Surrogate-model predictions

ML-predicted r2SCAN+rVV10 run on Ge(100) (Fd-3m) with a CsAu(110) (Pm-3m) overlayer finished: work of separation = 1.1 J/m²